# Output of a DFT surrogate for known or invented materials

According to ML-r2SCAN, S31Ta16 (space group No. 160) has an elastic stiffness constant C13 of 14 GPa.

At the ML-r2SCAN level, Au2La3Sr (space group No. 26) shows an elastic stiffness constant C13 of 32 GPa.